Learned estimates of DFT results for known or invented materials:

Calculations on TaSe2Sr (Cmcm) with ML-r2SCAN+rVV10 yield a mean sound velocity vm of 2.57 km/s.
Calculations on ordered V3Ge0.5Si0.5 (P4/mmm) with ML-DFT-r2SCAN yield a mean sound velocity vm of 3.97 km/s.
Calculations on Sr3LaIn2 (Pmc21) with ML-DFT-r2SCAN yield a mean sound velocity vm of 1.84 km/s.
Calculations on Na5(SbO4)Se (P-31m) with ML-DFT-r2SCAN yield a mean sound velocity vm of 3.28 km/s.